Rough figures, taken from calculations and perturbed at random.

Approximate r²SCAN | diffusion of interstitial Ti in zircon-type HfSiO4 (I41/amd, #141, 2+ charge state, unpaired electrons: 2) | upper limit on E_mig for 3D diffusion | about 2.54 eV
When Ca migration by the interstitial mechanism in GaN (P63mc, wurtzite, charge +2) is treated with approximate r²SCAN, the upper limit on E_mig for 3D diffusion is 1.84 eV.
Note on diffusion of interstitial F in β-Ga2O3 (C2/m, #12, 1+ charge state) (remark: The lowest form's or the saddle's largest moves, in the smaller cell and then in HSE06, add up to over 0.8 Å, so HSE06's value is less sure; At the highest saddle the closed shell isn't the lowest electronic state): upper limit on E_mig for 3D diffusion with approximate r²SCAN is about 2.81 eV.
The approximate r²SCAN value of the upper limit on E_mig for 3D diffusion for vacancy-assisted diffusion of substitutional F on O sites in wurtzite BeO (P63mc, #186, 1+ charge state) (remark: At the highest saddle the closed shell isn't the lowest electronic state) is 5.50 eV.
With exchange and correlation described by approximate r²SCAN, the two-dimensional migration barrier ΔEm in the (0 1 0) plane (upper limit) for diffusion of interstitial Sb in ordered ferroelectric Hf0.5Zr0.5O2 (Pc, #7, 1- charge state) (remark: In r2SCAN a form with the displaced host atom further from the guest, or the host further rearranged, lies up to 0.4 eV below the lowest compact form) is 1.66 eV.
Note on diffusion of interstitial W in zircon-type HfSiO4 (I41/amd, #141, 6+ charge state): upper limit on E_mig for 3D diffusion with approximate r²SCAN is 1.94 eV.
The approximate r²SCAN upper limit on E_mig for 3D diffusion for vacancy-assisted diffusion of substitutional Al on Ti sites in C54 TiSi2 (Fddd, #70) is 4.55 eV.
Approximate r²SCAN puts the upper limit on E_mig for 3D diffusion for Fe migration by the interstitial mechanism in Al2O3 (R-3c, corundum, charge +3, unpaired electrons: 1) (remark: 1 of the search's elastic bands or relaxations gave no result, which could hide a lower path; If the spin changes on the way, to 3 unpaired electrons, the barrier in r2SCAN in the smaller cell could be as low as 3.35 eV; If the spin changes on the way, to 5 unpaired electrons, the barrier in r2SCAN could be as low as 2.87 eV; In HSE06 the form with 5 unpaired electrons is 0.38 eV lower, and its own barrier is 2.80 eV) at 3.76 eV.
If approximate r²SCAN is used for diffusion of interstitial H in orthorhombic Si2N2O (Cmc21, #36, 1- charge state), the resulting two-dimensional migration barrier ΔEm in the (1 0 0) plane (upper limit) is about 1.23 eV.
When diffusion of interstitial Fe in ordered crystalline InGaZnO4 (P2/m, #10, 2+ charge state, unpaired electrons: 4) is treated with approximate r²SCAN, the upper limit on E_mig for 3D diffusion is 3.8 eV.
If approximate r²SCAN is used for diffusion of interstitial Sb in hexagonal La2O3 (P-3m1, #164, 1- charge state), the resulting upper limit on E_mig for 3D diffusion is 1.55 eV.
Question: For diffusion of interstitial Ag in wurtzite AlN (P63mc, #186, 1+ charge state), what is the upper limit on E_mig for 3D diffusion in approximate r²SCAN? Answer: 1.37 eV.
Entry for diffusion of interstitial Ru in corundum Al2O3 (R-3c, #167, 1+ charge state, unpaired electrons: 1): approximate r²SCAN upper limit on E_mig for 3D diffusion = about 2.57 eV.
Within the approximate r²SCAN approximation, the upper limit on E_mig for 3D diffusion for vacancy-assisted diffusion of substitutional Hf on Zr sites in monoclinic ZrO2 (P21/c, #14, 4- charge state) takes the value about 3.7 eV.
In this work, the upper limit on E_mig for 3D diffusion for diffusion of interstitial Si in rhombohedral YOF (R-3m, #166, 4+ charge state) (remark: In r2SCAN a form with the displaced host atom further from the guest, or the host further rearranged, lies up to 0.3 eV below the lowest compact form; In r2SCAN the search met a form with two or more host atoms on other elements' sites, 2.6 eV under the path's top; The r2SCAN search in 96 sites also met a path whose top is at only about 1.6 eV; The lowest form's or the saddle's largest moves, in the smaller cell and then in HSE06, add up to over 0.8 Å, so HSE06's value is less sure) at the approximate r²SCAN level is about 3.90 eV.
The predicted upper limit on E_mig for 3D diffusion for diffusion of interstitial Zn in wurtzite AlN (P63mc, #186, neutral charge state), using approximate r²SCAN, is about 2.14 eV.
